Estimated by a model fitted to DFT

- Ir (001)/MgF2 (101): ML-r2SCAN+rVV10 (remark: this method failed a lab check: a work of adhesion's change between two substrates) work of separation 0.74 J/m²
- orthorhombic BiGaO3 (100) on a tetragonal Na4OI2 (001) substrate: ML-r2SCAN+rVV10 work of separation 0.38 J/m²
- Li (110)/TiSi (110): ML-r2SCAN+rVV10 (remark: this method has passed no lab check, and failed one on pairs that react) work of separation 1.79 J/m²
- tetragonal Ta2Si (112) on a tetragonal HfGeO4 (103) substrate: ML-r2SCAN+rVV10 (remark: this method failed a lab check: work of separation) work of separation 3.33 J/m²
- P4/mmm NbIr(110) on Pbca PdS2(001): ML-r2SCAN+rVV10 (remark: this method failed a lab check: work of separation) work of separation 2.57 J/m²
- tetragonal NbP (001) on a cubic BaTe (100) substrate: ML-r2SCAN+rVV10 (remark: this method failed a lab check: work of separation) work of separation 1.41 J/m²
- Pa-3 PtP2(110) on Pm-3m BaZrO3(110): ML-r2SCAN+rVV10 work of separation 1.43 J/m²
- tetragonal Pt2Si (100) on a cubic YZn (110) substrate: ML-r2SCAN+rVV10 work of separation 3.32 J/m²
- hexagonal Ti (10-11) on an orthorhombic Pd7Se4 (100) substrate: ML-r2SCAN+rVV10 work of separation 4.23 J/m²
- orthorhombic RuB2 (001) on an orthorhombic CoGe2 (110) substrate: ML-r2SCAN+rVV10 work of separation 3.84 J/m²
- tetragonal Ba3In2O6 (001) on a tetragonal InGaP2 (001) [zincblende (100)] substrate: ML-r2SCAN+rVV10 work of separation 1.03 J/m²
- P-31c Ti3O(10-10) on Pm-3m PrHg(100): ML-r2SCAN+rVV10 work of separation 2.5 J/m²
- orthorhombic CuSe2 (101) on a cubic Ta (110) substrate: ML-r2SCAN+rVV10 work of separation 4.3 J/m²
- R-3m NiBr2(0001) on Fm-3m Ar(111): ML-r2SCAN+rVV10 work of separation 0.17 J/m²
- Pm-3m NiAl(110) on I-42d AgInS2(110): ML-r2SCAN+rVV10 (remark: this method failed a lab check: work of separation) work of separation 1.41 J/m²
- orthorhombic CuTe (001) on a cubic YPd3 (100) substrate: ML-r2SCAN+rVV10 work of separation 1.87 J/m²
- Fm-3m Pd(110) on Pnma TiSi(001): ML-r2SCAN+rVV10 work of separation 3.96 J/m²
- cubic YIr2 (110) on a cubic La2Hf2O7 (110) substrate: ML-r2SCAN+rVV10 (remark: this method failed a lab check: work of separation) work of separation 1.25 J/m²
- orthorhombic Pd3B (001) on a cubic Rh2P (110) substrate: ML-r2SCAN+rVV10 work of separation 3.11 J/m²
- Pm-3n Mo3Si(110) on Pm-3m Ca3BiN(110): ML-r2SCAN+rVV10 (remark: this method failed a lab check: work of separation) work of separation 2.75 J/m²
- Pb (111)/W2C (101): ML-r2SCAN+rVV10 (remark: this method has passed no lab check, and failed one on pairs that react) work of separation 2.18 J/m²
- tetragonal CdSnAs2 (100) on a tetragonal ZnAl2Te4 (100) substrate: ML-r2SCAN+rVV10 work of separation 1.26 J/m²
- cubic LaRh2 (110) on a cubic ZrB12 (100) substrate: ML-r2SCAN+rVV10 work of separation 3.64 J/m²
- Pm-3n Nb3Te(111) on P6/mmm NbAu2(10-10): ML-r2SCAN+rVV10 work of separation 4.6 J/m²
- orthorhombic Y3Ge5 (011) on an orthorhombic SrSnO3 (010) substrate: ML-r2SCAN+rVV10 (remark: this method failed a lab check: work of separation) work of separation 2.33 J/m²
- Fm-3m Pt(110) on Pnma Sr2Sn(001): ML-r2SCAN+rVV10 (remark: this method failed a lab check: work of separation) work of separation 3.03 J/m²
- tetragonal MoSi2 (001) on a hexagonal Ti (0001) substrate: ML-r2SCAN+rVV10 work of separation 4.57 J/m²
- tetragonal FePt (100) on an orthorhombic BaZnF4 (010) substrate: ML-r2SCAN+rVV10 (remark: this method failed a lab check: work of separation) work of separation 0.58 J/m²
- cubic HoRh (111) on a cubic SrTl (111) substrate: ML-r2SCAN+rVV10 work of separation 2.27 J/m²
- monoclinic Ga2O3 (100) on an orthorhombic Bi2O2S (110) substrate: ML-r2SCAN+rVV10 work of separation 0.46 J/m²
- orthorhombic Mo2C (101) on a rhombohedral KLuS2 (0001) substrate: ML-r2SCAN+rVV10 (remark: this method failed a lab check: work of separation) work of separation 0.5 J/m²
- cubic PrMg2 (100) on a cubic TaC (100) substrate: ML-r2SCAN+rVV10 work of separation 2.31 J/m²